BiGaO3(001) [Pcca]/Ta2O5(100) [C2/c] junction by ML-r2SCAN+rVV10 with HSE06 band edges => valence offset (film less substrate) 1.04 eV